According to ML-r²SCAN with HSE06's shift, a-Si0.89Zr0.11O0.8N0.8 (remark: a learned potential made the glass; this method failed a lab check) has an estimated Tauc gap of 3.84 eV.

At the ML-r²SCAN with HSE06's shift level, a-Ga6Ge59As35 (remark: a learned potential made the glass; this method failed a lab check) shows an estimated Tauc gap of 0.56 eV.

According to ML-r²SCAN with HSE06's shift, a-Ge54Se20S26 (remark: a learned potential made the glass; this method failed a lab check) has an estimated Tauc gap of 0.75 eV.

At the ML-r²SCAN with HSE06's shift level, amorphous Hf62Ti24Sb14 oxide (remark: a learned potential made the glass; this method failed a lab check) shows an estimated Tauc gap of 4.23 eV.

At the ML-r²SCAN with HSE06's shift level, amorphous Fe63Ba37 oxide (remark: a learned potential made the glass; this method failed a lab check) shows an estimated Tauc gap of 4.21 eV.

At the ML-r²SCAN with HSE06's shift level, a-Ga23As24Te53 (remark: a learned potential made the glass; this method failed a lab check) shows an estimated Tauc gap of 0.81 eV.

At the ML-r²SCAN with HSE06's shift level, a-(BaO)0.594(Al2O3)0.188(SiO2)0.194(Nb2O5)0.024 (remark: a learned potential made the glass; this method failed a lab check) shows an estimated Tauc gap of 5.08 eV.

According to ML-r²SCAN with HSE06's shift, amorphous Al55Pb45 oxide (remark: a learned potential made the glass; this method failed a lab check) has an estimated Tauc gap of 3.38 eV.

According to ML-r²SCAN with HSE06's shift, amorphous Si80B10Al10 oxide (remark: a learned potential made the glass; this method failed a lab check) has an estimated Tauc gap of 7.60 eV.

According to ML-r²SCAN with HSE06's shift, a-(SrO)0.72(WO3)0.28 (remark: a learned potential made the glass; this method failed a lab check) has an estimated Tauc gap of 4.46 eV.

At the ML-r²SCAN with HSE06's shift level, a-Ag6Si34S60 (remark: a learned potential made the glass; this method failed a lab check) shows an estimated Tauc gap of 2.99 eV.

According to ML-r²SCAN with HSE06's shift, a-(SiO2)0.77(SnO2)0.23 (remark: a learned potential made the glass; this method failed a lab check) has an estimated Tauc gap of 4.59 eV.

According to ML-r²SCAN with HSE06's shift, a-(TiO2)0.615(Nb2O5)0.142(BaO)0.201(Ga2O3)0.041 (remark: a learned potential made the glass; this method failed a lab check) has an estimated Tauc gap of 4.24 eV.

At the ML-r²SCAN with HSE06's shift level, amorphous Si75Zn13P8Ca4 oxide (remark: a learned potential made the glass; this method failed a lab check) shows an estimated Tauc gap of 5.90 eV.

According to ML-r²SCAN with HSE06's shift, a-Al0.42Hf0.33Y0.13La0.12O1.36N0.203 (remark: a learned potential made the glass; this method failed a lab check) has an estimated Tauc gap of 4.52 eV.

According to ML-r²SCAN with HSE06's shift, amorphous Bi57Sc27Ta16 oxide (remark: a learned potential made the glass; this method failed a lab check) has an estimated Tauc gap of 3.55 eV.